| compound | space group | method | estimated band gap [eV] |
|---|---|---|---|
| Eu7H12Br2 | P-6 | ML-HSE06 | 2.35 |
| Ga3 Ir1 La3 W2 | I4mm | ML-HSE06 | 0.00 |